Machine-learning estimates, not calculations

We ran surrogate r²SCAN+rVV10 on a Fe(110) coating on molybdenum disilicide-type MoSi$_{2}$(001) (remark: this method has passed no lab check, and failed one on pairs that react) and found that its ideal work of separation is 4.27 J m⁻².